Machine-learning estimates, not calculations

Q: What does ML-predicted HSE06 give for C on Zr's site next to interstitial H in HfZrO4 (Pc) (an ordered alloy)?
A: The binding energy (energy released on pairing) for (C_{Zr}-Hᵢ)⁻ from C_{Zr}⁰ + Hᵢ⁻ is 2.42 eV.

Task: estimate the ML-HSE06 result for the complex formed by a substitutional Se impurity and a substitutional W impurity in diamond cubic elemental silicon (Fd3̄m, no. 227) (remark: shallow levels aren't counted).
Answer: (+/0) thermodynamic transition level above the valence band edge 0.97 eV

Task: estimate the ML-r2SCAN result for interstitial Fe (Feᵢ) diffusion in zirconium(IV) oxide (ZrO₂) (P2₁/c, no. 14) (monoclinic, doubly positive).
Answer: migration barrier 3.09 eV

Q: What does surrogate HSE06 give for La on Al's site next to Sc on Al's site in alpha-Al2O3 (R-3c) (remark: shallow levels aren't counted)?
A: The (2+/+) thermodynamic transition level above the valence band edge is 0.34 eV.